crystal	space group	case	theory	ionization energy [eV]
C5H6ClN3O	Pnma	(001) surface	ML-r2SCAN+U	6.22